Estimates for ideal, clean interfaces

Q: What does surrogate r2SCAN+rVV10 give for orthorhombic Ag2GeS3(110) on cubic CdTe(100)?
A: The separation work is 0.7 J/m².

Q: What does surrogate r2SCAN+rVV10 give for β-ThCl4(101) on olivine-type BeAl2O4(100)?
A: The separation work is 0.9 J/m².

Task: estimate the surrogate r2SCAN+rVV10 result for Fd-3m LiGa(100) on Fm-3m Al(100).
Answer: separation work 1.5 J/m²

Q: What does surrogate r2SCAN+rVV10 give for tetragonal AuI(001) on ferroelectric orthorhombic ZrO2(110)?
A: The separation work is 0.4 J/m².

Task: estimate the surrogate r2SCAN+rVV10 result for Pu2C3-type Y2C3(100) on tetragonal K2MgH4(001) (remark: this method failed a lab check: work of separation).
Answer: separation work 0.6 J/m²

Q: What does surrogate r2SCAN+rVV10 give for TaN(11-20) (P-62m) on cubic CdS(100) (remark: this method failed a lab check: work of separation)?
A: The separation work is 0.5 J/m².

Q: What does surrogate r2SCAN+rVV10 give for orthorhombic SrRuO3(010) on hexagonal Hf5Ge3(10-10)?
A: The separation work is 4.7 J/m².

Task: estimate the surrogate r2SCAN+rVV10 result for cubic Ca(100) on cubic LaRu2(100).
Answer: separation work 2.1 J/m²

Q: What does surrogate r2SCAN+rVV10 give for Ni(111) on HfGeO4(001) (scheelite structure) (remark: this method failed a lab check: a work of adhesion's change between two substrates)?
A: The ideal work of separation (W_sep) is 1.3 J/m².

Q: What does surrogate r2SCAN+rVV10 give for cubic LaTe(100) on hexagonal Ti2GaC(0001)?
A: The separation work is 2 J/m².

Task: estimate the surrogate r2SCAN+rVV10 result for tetragonal SrNb4O6(001) on cubic MgRh2O4(100) (remark: this method failed a lab check: work of separation).
Answer: separation work 3.3 J/m²

Q: What does surrogate r2SCAN+rVV10 give for P6/mmm YSi2(10-11) on I41md NbP(103)?
A: The separation work is 1.8 J/m².

Task: estimate the surrogate r2SCAN+rVV10 result for Pm-3m Pd3Sn(111) on Pm-3n V3Ge(100).
Answer: separation work 3.3 J/m²

Task: estimate the surrogate r2SCAN+rVV10 result for fcc Al(111) on monoclinic Nb6C5(11-1).
Answer: separation work 3.1 J/m²

Task: estimate the surrogate r2SCAN+rVV10 result for Fm-3m Ac(111) on Fm-3m Mg2Ge(111) (remark: this method failed a lab check: work of separation).
Answer: separation work 1.2 J/m²

Q: What does surrogate r2SCAN+rVV10 give for cubic ScS(100) on orthorhombic SrZrO3(010) (remark: this method failed a lab check: work of separation)?
A: The separation work is 0.9 J/m².

Task: estimate the surrogate r2SCAN+rVV10 result for Cu(111)/LaScO3(001) (remark: this method failed a lab check: a work of adhesion's change between two substrates).
Answer: ideal work of separation (W_sep) 1.2 J/m²

Q: What does surrogate r2SCAN+rVV10 give for P63/mcm Zr5Si3(10-10) on P213 ZrOS(110) (remark: this method failed a lab check: work of separation)?
A: The separation work is 2.6 J/m².

Task: estimate the surrogate r2SCAN+rVV10 result for rhombohedral InF3(0001) on trigonal AlPO4(0001).
Answer: separation work 2.3 J/m²

Task: estimate the surrogate r2SCAN+rVV10 result for TiSi2(010) (Fddd) on tetragonal MnGa(001).
Answer: separation work 3.2 J/m²

Q: What does surrogate r2SCAN+rVV10 give for cubic Ge(110) on hexagonal InGaO3(11-20)?
A: The separation work is 1.5 J/m².

Task: estimate the surrogate r2SCAN+rVV10 result for hexagonal PbI2(0001) [4H polytype] on orthorhombic PtO2(100).
Answer: separation work 0.3 J/m²

Task: estimate the surrogate r2SCAN+rVV10 result for WC-type MoP(10-11) on hexagonal Ru(10-11).
Answer: separation work 4.8 J/m²

Q: What does surrogate r2SCAN+rVV10 give for cubic HfRu(110) on cubic CeO2(111) (remark: this method failed a lab check: work of separation)?
A: The separation work is 2.6 J/m².

Q: What does surrogate r2SCAN+rVV10 give for tetragonal Nb5Se4(110) on tetragonal Sr3Ti2O7(001) (remark: this method failed a lab check: work of separation)?
A: The separation work is 0.8 J/m².

Task: estimate the surrogate r2SCAN+rVV10 result for kesterite Cu2ZnSnS4(100) on β-NaN3(01-12).
Answer: separation work 0.2 J/m²

Task: estimate the surrogate r2SCAN+rVV10 result for Na(110)/La-ended La2SiO5(010) (remark: this method failed a lab check: a work of adhesion's change between two substrates).
Answer: ideal work of separation (W_sep) 0.5 J/m²

Q: What does surrogate r2SCAN+rVV10 give for Ta(110) on YB6(111) (calcium hexaboride structure) (remark: this method has passed no lab check, and failed one on pairs that react)?
A: The ideal work of separation (W_sep) is 4.4 J/m².

Q: What does surrogate r2SCAN+rVV10 give for tetragonal ZrS(001) on cubic Pd3Sn(100)?
A: The separation work is 1.9 J/m².

Q: What does surrogate r2SCAN+rVV10 give for P6/mmm NbB2(10-11) on Cmcm NiB(010)?
A: The separation work is 3.1 J/m².

Q: What does surrogate r2SCAN+rVV10 give for tetragonal PbClF(001) on loellingite FeAs2(101)?
A: The separation work is 0.7 J/m².

Q: What does surrogate r2SCAN+rVV10 give for tetragonal AgAuF4(101) on tetragonal GeO2(110)?
A: The separation work is 0.8 J/m².